| formula | space group | system | functional | remark | result |
|---|---|---|---|---|---|
| BiVO4 | Pbcn | Ge on Bi's site | an ML model of the study of a defect (r2SCAN, against HSE06's band edges) | further charges may be stable | defect's formation energy in mid-gap, under the growth that favours it 1.58 eV |
| orthorhombic La2TiO5 | No. 62 | F on the O site (F_O), in the growth that favours it most | ML-r2SCAN with HSE06 band edges | further charges may be stable | formation energy with Fermi level in mid gap -1.28 eV |
| KMn4BeAs4 | Immm | As on Mn's site, in the growth that favours it most | ML-r2SCAN with HSE06 band edges | further charges may be stable | formation energy with Fermi level in mid gap 1.78 eV |
| Cu2CdSiTeSe3 | Cm | Br on Te's site, in the growth that favours it most | ML-r2SCAN with HSE06 band edges | further charges may be stable | formation energy with Fermi level in mid gap 0.78 eV |
| BaTh2ZrTe9 | Pnma | Te vacancy, in the growth that favours it most | ML-r2SCAN+rVV10 with HSE06 band edges | further charges may be stable | formation energy with Fermi level in mid gap 0.64 eV |
| trigonal AlSiCN | No. 156 | Dy on the Al site (Dy_Al) | an ML model of the study of a defect (r2SCAN, against HSE06's band edges, with one trapped carrier's self-interaction removed) | further charges may be stable | defect's formation energy in mid-gap, under the growth that favours it 2.75 eV |
| monoclinic BiAs2GaS6 | No. 11 | Si on the Ga site (Si_Ga), in the growth that favours it most | ML-r2SCAN+rVV10 with HSE06 band edges | further charges may be stable | formation energy with Fermi level in mid gap 0.28 eV |
| monoclinic Mg2VN3 | No. 15 | interstitial vanadium, in the growth that favours it most | ML-r2SCAN with HSE06 band edges | further charges may be stable | formation energy with Fermi level in mid gap 2.35 eV |
| orthorhombic SnS | No. 62 | S-on-Sn antisite (S_Sn), in the growth that favours it most | ML-r2SCAN+rVV10 with HSE06 band edges | further charges may be stable | formation energy with Fermi level in mid gap 1.99 eV |
| CaFe2O4-type SrY2O4 | - | Sr-on-Y antisite (Sr_Y), in the growth that favours it most | ML-r2SCAN with HSE06 band edges | further charges may be stable | formation energy with Fermi level in mid gap -0.27 eV |
| tetragonal Ga2SiPo | No. 122 | Si-on-Po antisite (Si_Po), in the growth that favours it most | ML-r2SCAN+rVV10 with HSE06 band edges | further charges may be stable | formation energy with Fermi level in mid gap 0.50 eV |
| monoclinic Ba2MgGa2P4 | No. 12 | Zr on the Ga site (Zr_Ga), in the growth that favours it most | ML-r2SCAN with HSE06 band edges | further charges may be stable | formation energy with Fermi level in mid gap 1.14 eV |
| orthorhombic Cu2SiSeS2 | No. 44 | F on the Se site (F_Se), in the growth that favours it most | ML-r2SCAN with HSE06 band edges | further charges may be stable | formation energy with Fermi level in mid gap 1.70 eV |
| tetragonal Ca2TeO4 | No. 139 | Mg on the Ca site (Mg_Ca), in the growth that favours it most | ML-r2SCAN with HSE06 band edges | further charges may be stable | formation energy with Fermi level in mid gap 0.71 eV |
| Cu2MgSiTe4 | I-4 | interstitial Ag | an ML model of the study of a defect (r2SCAN+rVV10, against HSE06's band edges) | further charges may be stable | defect's formation energy in mid-gap, under the growth that favours it 1.30 eV |
| cubic ZnS | No. 216 | F on the S site (F_S), in the growth that favours it most | ML-r2SCAN with HSE06 band edges | further charges may be stable | formation energy with Fermi level in mid gap 0.97 eV |
| cubic ZnBe3Te4 | No. 215 | Te vacancy defect (Vac_Te), in the growth that favours it most | ML-r2SCAN with HSE06 band edges | further charges may be stable | formation energy with Fermi level in mid gap 3.08 eV |
| HgCd3S4 | P-43m | interstitial H | an ML model of the study of a defect (r2SCAN+rVV10, against HSE06's band edges) | further charges may be stable | defect's formation energy in mid-gap, under the growth that favours it 0.90 eV |
| orthorhombic Ca5Ga2Sb6 | No. 55 | N on the Sb site (N_Sb), in the growth that favours it most | ML-r2SCAN+rVV10 with HSE06 band edges | further charges may be stable | formation energy with Fermi level in mid gap 2.27 eV |
| monoclinic BaAs2O6 | No. 15 | Y on the Ba site (Y_Ba), in the growth that favours it most | ML-r2SCAN with HSE06 band edges | further charges may be stable | formation energy with Fermi level in mid gap 1.29 eV |
| K5As3O10 | P212121 | K on As's site, in the growth that favours it most | ML-r2SCAN with HSE06 band edges | further charges may be stable | formation energy with Fermi level in mid gap 4.14 eV |
| monoclinic LiC2O2 | No. 12 | N on the O site (N_O), in the growth that favours it most | ML-r2SCAN with HSE06 band edges | further charges may be stable | formation energy with Fermi level in mid gap 2.48 eV |
| hexagonal MgTa2N3 | No. 193 | Hg at an interstitial site (Hg_i) | an ML model of the study of a defect (r2SCAN, against HSE06's band edges) | further charges may be stable | defect's formation energy in mid-gap, under the growth that favours it 8.49 eV |
| Ag2In2SeS3 | C2 | Sr on Ag's site, in the growth that favours it most | ML-r2SCAN+rVV10 with HSE06 band edges | further charges may be stable | formation energy with Fermi level in mid gap 1.02 eV |